{"formula": "MgSn2O5", "sg": "Cmcm", "case": "Li on Mg's site, in the growth that favours it most", "xc": "ML-r2SCAN with HSE06 band edges", "remark": "further charges may be stable", "energy of defect formation with the Fermi level at the gap centre [eV]": 1.33}